Estimated by a model fitted to DFT

P63/mcm Zr5Ge3(10-10) on a Pm-3m ScRh3(110) substrate was studied in ML-estimated r2SCAN+rVV10, where its interface separation energy equals 4.8 J/m^2.

P63/mmc ZrNi3(10-10) on a P-31c Ti6O(0001) substrate was studied in ML-estimated r2SCAN+rVV10, where its interface separation energy equals 5.1 J/m^2.

Pm-3m Sc3InN(100) on P-3m1 TiSe2(0001) was studied in ML-estimated r2SCAN+rVV10, where its interface separation energy equals 1.9 J/m^2.

R-3m KLaTe2(01-12) on an I4/mmm Sr4P2O(101) substrate was studied in ML-estimated r2SCAN+rVV10, where its interface separation energy equals 0.6 J/m^2.

P63/mmc AuSn(0001) on a Pm-3m MgPd(100) substrate was studied in ML-estimated r2SCAN+rVV10, where its interface separation energy equals 2.6 J/m^2.

Pm-3m BaSnO3(100) on a P42/mnm GeO2(110) substrate was studied in ML-estimated r2SCAN+rVV10, where its interface separation energy equals 1.2 J/m^2.

Fm-3m NiSi2(110) on C2/c Ta6S(10-1) was studied in ML-estimated r2SCAN+rVV10, where its interface separation energy equals 3.1 J/m^2.

P63/m Nb3S4(10-10) on a Pm-3n Mo3Ge(100) substrate was studied in ML-estimated r2SCAN+rVV10, where its interface separation energy equals 2.5 J/m^2.

Within ML-estimated r2SCAN+rVV10, Im-3m Ta(110) on a P42/mnm NiF2(100) substrate (remark: this method failed a lab check: work of separation) is found to have an interface separation energy of 1.3 J/m^2.

Within ML-estimated r2SCAN+rVV10, P-3m1 HfTe2(0001) on R-3m Bi(01-12) is found to have an interface separation energy of 0.3 J/m^2.

NiAl(110) on SiO2(111) (α-cristobalite structure) was studied in ML-estimated r2SCAN+rVV10 (remark: this method failed a lab check: a work of adhesion's change between two substrates), where its work of interfacial separation per unit area equals 0.8 J/m^2.

Within ML-estimated r2SCAN+rVV10, Pm-3m LaCd(110) on a Pnma SrNbO3(010) substrate is found to have an interface separation energy of 1.7 J/m^2.